According to ML-r2SCAN+rVV10 shifted to the HSE06 gap, C15K11FTiN3O4 in P-1 has a birefringence at long wavelengths of 0.32.